{"compound": "C14H16Pr2O6Zn", "space_group": "P-1", "method": "ML-r2SCAN+rVV10", "G-modulus [GPa]": 11.7}
{"compound": "Al0.125Ga0.875As/In0.375Ga0.625As0.5P0.5 on Ge(001)", "method": "ML-HSE06 + SOC", "remark": "this method failed a lab check", "CBO (second layer relative to the first layer) [eV]": -0.12}
{"compound": "BaLaNi2As2", "space_group": "P-3m1", "method": "ML-r2SCAN", "plasma energy ħω_p [eV]": 3.10}
{"compound": "MnSb6S8At4", "space_group": "P-1", "method": "ML-r2SCAN+rVV10", "bulk elastic modulus [GPa]": 22.3}
{"compound": "ZrRa4O6", "space_group": "R-3c", "system": "Cl at the O position (Cl(O))", "method": "ML-r2SCAN with HSE06 band edges", "remark": "further charges may be stable", "(+/0) charge transition level above the VBM [eV]": 4.08}
{"compound": "Sc4Zn3Ge4Pd7", "space_group": "C2/c", "method": "ML-r2SCAN", "estimated VBM–CBM gap [eV]": 0.00}
{"compound": "Na3OI", "space_group": "Pnma", "method": "ML-r2SCAN", "electronic contribution to the dielectric constant from r2SCAN": 3.19}
{"compound": "CuAsH4C2O6", "space_group": "P-1", "method": "ML-r2SCAN+rVV10", "bulk elastic modulus [GPa]": 20.1}
{"compound": "bilayer ZnTeO3(H2O)", "method": "ML-r2SCAN+rVV10", "remark": "this method failed a lab check", "work of separation [J/m2]": 0.382}
{"compound": "Bi2Mg2O5", "space_group": "Pmn2_1", "method": "ML-HSE06", "estimated VBM–CBM gap [eV]": 2.93}
{"compound": "Zn6Ca3BO11", "space_group": "P-1", "system": "Cl at the O position (Cl(O))", "method": "ML-DD-RSH-CAM", "remark": "further charges may be stable", "(0/−) charge transition level above the VBM [eV]": 3.79}
{"compound": "V(110)/LiNbO3(11−20)", "method": "ML-r2SCAN+rVV10", "remark": "this method failed a lab check", "work of separation [J/m2]": 3.03}